Rough figures, taken from calculations and perturbed at random

| Crystal | Space group | System | Functional | Remark | Result |
|---|---|---|---|---|---|
| w-AlN | - | S_N-Ti_Al pair | approximate HSE06 | - | binding energy (positive if they attract) (Fermi level at the conduction band's bottom) 1.25 eV |
| bixbyite Sc2O3 | - | Si on the Sc site next to Zr on the Sc site | approximate HSE06 | - | transition level for +1/0 relative to the VBM 5.51 eV |
| silicon | - | C_Si substitutional defect and one S atom in place of a host Si atom side by side | approximate HSE06 | - | neutral-state association energy 0.59 eV |
| α-Al2O3 | - | Mg_Al-N_O pair | approximate HSE06 | Mg_Al–N_O(+4) can rearrange into a lower defect; Mg_Al–N_O(+4) may not be converged; N_O(+4) may not be converged | binding energy for E_F pinned at the valence band's top 1.89 eV |
| monoclinic HfO2 | - | nearest-neighbor pair of a C_O substitution and C replacing an O atom | approximate HSE06 | C_O–C_O(+8) may not be converged; the host may rearrange around C_O–C_O(+8); a level of C_O–C_O may be missing | energy released by the reaction C_O(+4) + C_O(+4) → C_O–C_O(+8) -2.27 eV |
| α-quartz SiO2 | - | single Zr atom replacing Si and an extra O atom between lattice sites on neighbouring sites | approximate HSE06 | - | ε(+2/+1) measured down from the conduction band edge 6.44 eV |
| wurtzite GaN | - | nearest-neighbour pair of the Ga_i defect and P occupying one N site | approximate HSE06 | - | binding energy (positive if they attract) (between neutral defects) 0.65 eV |
| In2O3 | Ia-3 | Sb migration by the interstitial mechanism, bixbyite, charge +5 | approximate HSE06 | In r2SCAN a form with the displaced host atom further from the guest, or the host further rearranged, lies up to 1.4 eV below the lowest compact form | long-range migration barrier (in all three dimensions) 1.55 eV |
| 4H-SiC | P63mc | gallium at a silicon site beside beryllium on the silicon site | approximate HSE06 | - | ε(0/-1) referenced to the valence band edge 0.34 eV |
| bulk 2H-WS2 | - | Re-on-W substitution with the V_W defect as its nearest neighbour | approximate HSE06 | the donor level of Re_W is probably too deep | binding energy of the pair in charge state 0 0.43 eV |
| beta-Ga2O3 | C2/m | O vacancy in the first coordination shell of Si at a site normally held by Ga | approximate HSE06 | Si_Ga–v_O(+3) has rearranged away from the named sites | Fermi-level-dependent binding energy at mid-gap -0.73 eV |
| MoS2 | - | interstitial Ti atom with charge +2, bulk 2H, unpaired electrons: 2 | approximate r2SCAN | r2SCAN's barrier changed by -0.16 eV from the smaller supercell to the larger, so it may not be converged in the cell's size | migration barrier (within the (0 0 1) plane) 1.37 eV |
| In0.5Ga0.5As, with In and Ga in alternate (001) planes (the real alloy is mostly random) | - | interstitially diffusing Mo [+2], unpaired electrons: 2 | approximate r2SCAN | The search reached its limit of time before it had tried every likely hop, so a lower path is likelier than usual; If the spin changes on the way, to 4 unpaired electrons, the barrier in r2SCAN could be as low as 0.62 eV; If the spin changes on the way, to 4 unpaired electrons, the barrier in HSE06 could be as low as 0.62 eV | migration energy (within the (0 0 1) plane) 1.19 eV |
| monoclinic ZrO2 | - | nearest-neighbour pair of the Y-on-Zr substitution and substitutional Sc on the Zr site | approximate HSE06 | - | binding energy (positive if they attract) (Fermi level at mid-gap) 0.04 eV |
| wurtzite BeO | - | Li on Be's site next to a vacancy of O | approximate HSE06 | - | complex binding energy for total charge +1 1.83 eV |
| rock-salt MgO | - | one Ti atom in place of a host Mg atom and B on the Mg sublattice on neighbouring sites | approximate HSE06 | B_Mg–Ti_Mg(-2) has rearranged away from the named sites; the host may rearrange around B_Mg–Ti_Mg(-2); some electrons of B_Mg–Ti_Mg(-2) may be the host's own; B_Mg–Ti_Mg can rearrange into a lower defect; some electrons of B_Mg(-2) may be the host's own | stabilization energy of the pair in B_Mg(-2) + Ti_Mg(0) → B_Mg–Ti_Mg(-2) 1.09 eV |
| HfZrO4 | Pc | 1NN complex of a single C atom replacing O with Ta occupying one Hf site, an ordered alloy | approximate HSE06 | - | binding energy for C_O(+2) + Ta_Hf(+1) → C_O–Ta_Hf(+3) 0.34 eV |
| W | Im-3m | Al hopping via vacancies, bcc, on W's site, paired with a vacancy of W | approximate r2SCAN | - | migration barrier (in all three dimensions) 2.03 eV |
| diamond-cubic Ge | Fd-3m | Ga on the Ge site next to S substituting for Ge | approximate HSE06 | - | binding energy for all-neutral constituents 0.97 eV |
| wurtzite ZnO | P63mc | nearest-neighbor pair of sodium substituting for zinc and substitutional silver on the zinc sublattice | approximate HSE06 | a level of Na_Zn may be missing | binding energy (Fermi level at the conduction band's bottom) -0.25 eV |
| zinc-blende GaAs | - | Se on As's site next to Se on As's site | approximate HSE06 | - | defect-pair binding energy for Se_As(+1) + Se_As(+1) → Se_As–Se_As(+2) -0.41 eV |
| hexagonal BN | - | Al on the B sublattice paired with a single N vacancy at nearest-neighbour distance | approximate HSE06 | - | energy released by the reaction Al_B(0) + v_N(+1) → Al_B–v_N(+1) 2.39 eV |